Estimates, from a fitted model

ML-estimated band-gap energy [eV]
RbEuSnS4 | 1.57
CsTb1.88Lu0.12Ag3Te5 | 1.22
KEuGeO4 | 3.31
NaAuCl3 | 2.06
Cs2Mo3O12Ti | 3.07
Si2InClPbO6 | 4.20
SrSm2Ti3O10 | 3.34
AlInAg2Te4 | 1.53
orthorhombic Cs2CdSi2.85Ge0.15Se8 (P212121) | 2.68
Al0.4In1.6HgS4 | 1.97
Fe1.82Ga0.18O3 | 2.26
Bi4Pb7S13 | 0.70
Nd0.05Pr0.95CoO3 | 0.81
KBaCl3 | 7.56
CuSr3(SCl2)2 | 2.80
Rb3Zr2As5S18 | 2.18
Hg3Te1.9O0.1I2 | 1.89
S2H8Fe3C2N10 | 2.60
Br2O6Pd | 1.83
Ge3TeS7 | 2.41
RbGaO2 | 4.88
cubic In0.95Ga0.05P0.559Sb0.441 (F-43m) | 0.57
LiCaC3N2 | 3.85
RbZnPS4 | 3.57
Ca2Tb4Ni4B2O15 | 3.34
Cs3Sb0.54Bi1.46Cl9 | 2.89
MgCd2Hg2Te5 | 0.95
Si2PbO6 | 3.37
Tl2SeI6 | 1.22
Ga5C3N | 1.57
K6HgSe4 | 2.12
CsHoSe2 | 3.05